Estimated by a model fitted to DFT

When I41/a CaZnF4(101) on P21/c Ba2TiO4(001) is calculated with estimated r2SCAN+rVV10, the work of separation is 0.9 J/m².
When tetragonal CuInSe$_{2}$ (103) grown on tetragonal AlInP$_{2}$ (100) [zincblende (110)] is calculated with estimated r2SCAN+rVV10, the work of separation is 1 J/m².
We ran estimated r2SCAN+rVV10 on 413 MAX phase AlTi$_{4}$N$_{3}$ (0001) grown on marcasite-type NiSb$_{2}$ (110) and found that its work of separation is 4 J/m².
We ran estimated r2SCAN+rVV10 on rhombohedral MgCN$_{2}$ (01$\bar{1}$2) grown on trigonal CdAs$_{2}$O$_{6}$ (10$\bar{1}$1) and found that its work of separation is 1 J/m².
When rhombohedral LiRhO$_{2}$ (0001) grown on orthorhombic Cs$_{2}$Se$_{3}$ (110) is calculated with estimated r2SCAN+rVV10, the work of separation is 0.5 J/m².
We ran estimated r2SCAN+rVV10 on Pm-3m ThTe(110) on Pm-3m ErMg(111) and found that its work of separation is 1.8 J/m².
We ran estimated r2SCAN+rVV10 on D019 Ti$_{3}$Al (0001) grown on Cu3Au-type HfIr$_{3}$ (111) and found that its work of separation is 5.8 J/m².
When P213 RhSi(100) on P63/m Nb3S4(11-20) is calculated with estimated r2SCAN+rVV10, the work of separation is 1.2 J/m².